| Compound | Symmetry | System | Functional | Remark | Result |
|---|---|---|---|---|---|
| PtGe/Ge(111) | - | - | ML-r²SCAN with HSE06 band edges | this method failed a lab check | n-type barrier height 0.7 eV |
| KNdS2(10-14) covered by Zr5Al3C(0001) | - | - | ML-r²SCAN+rVV10 with HSE06 band edges | this method failed a lab check; 4f levels left out | n-type barrier height 0.4 eV |
| amorphous SiAlCaOxNy (Si:Al:Ca = 71:21:8, O:N = 68:32) | - | - | ML-r²SCAN with HSE06's shift | a learned potential made the glass; this method failed a lab check | predicted E_Tauc 5.5 eV |
| NaI(110)/TlAsS2(001) junction | - | - | ML-r²SCAN+rVV10 with HSE06 band edges | - | valence-band offset (film minus the substrate) -0.6 eV |
| CuAu(101) bonded to KBr(001) | - | - | ML-r²SCAN+rVV10 | this method failed a lab check | ideal work of separation 0.4 J m⁻² |
| Ca3NdFeGe3 | P1 | - | ML-r2SCAN meta-GGA | - | electron-phonon resistivity at 300 K 179 μΩ·cm |
| Hf7Nb8SiO28 | P1 | - | ML-r²SCAN+U | - | shear modulus 82 GPa |
| Nb2CS2/monolayer phosphorene junction | - | - | ML-r²SCAN+rVV10 | - | unrelaxed W_sep 0.3 J m⁻² |
| VAu2 on CdSe(000-1) | - | - | ML-r²SCAN with HSE06 band edges | this method failed a lab check | n-type barrier height 0.2 eV |
| AuIrHg(110) slab | Cmcm | - | ML-DFT-LDA | - | electron work function 5.0 eV |
| TiSe2/monolayer SnSe junction | - | - | ML-r²SCAN+rVV10 with HSE06 band edges | this method failed a lab check | n-type barrier height 1.5 eV |
| Hg2SO4 | P2/c | S vacancy | ML-DD-RSH-CAM | further charges may be stable | transition level ε(0/−) measured from the VBM 2.5 eV |
| amorphous Sc75Si25 oxide | - | - | ML-r2SCAN meta-GGA | a learned potential made the glass | formation energy E_f -3.4 eV atom⁻¹ |
| FrYZnTe3 | Pnma | - | ML-r²SCAN+rVV10 | - | formation enthalpy -1.3 eV atom⁻¹ |
| Cu3Ag(PO4)4 | Pm | - | ML-HSE06 hybrid DFT | - | effective mass of electrons 1.4 mₑ |
| Eu4Hf2Zn | I4/mmm | - | ML-r2SCAN meta-GGA | - | Drude plasma frequency 1.9 eV |
| La2SbNb3O12(010) slab | P-1 | - | ML-r2SCAN meta-GGA | - | ionization potential (IP) 6.4 eV |
| AlSn2Bi(101) slab | Pmmn | - | ML-r²SCAN+rVV10 | - | γ_surf 0.6 J m⁻² |
| Pr2Pt2O7 | Fd-3m | - | ML-r2SCAN meta-GGA | - | ion-clamped dielectric constant 6.9 |
| CdF2(110)/Ca2Si(011) stack | - | - | ML-r²SCAN+rVV10 | this method failed a lab check | ideal work of separation 2.7 J m⁻² |
| AgBe2AlS4 | Pmn21 | (110) surface | ML-r2SCAN meta-GGA | - | ionization potential (IP) 6.4 eV |
| Ag2CdCl4 | Imma | - | ML-DD-r²SCANH with spin-orbit coupling | - | predicted VBM–CBM gap 4.3 eV |
| interface of In0.5625Ga0.4375As with In0.25Al0.75As0.75Sb0.25, (110) orientation, at the in-plane lattice constant of InAs0.8125P0.1875 | - | - | ML-HSE06 + spin-orbit coupling | this method failed a lab check | conduction-band offset (second layer minus the first layer) 0.9 eV |
| Li2FeF4 | Cmmm | - | ML-r²SCAN+U+rVV10 | - | effective mass (holes) 24 mₑ |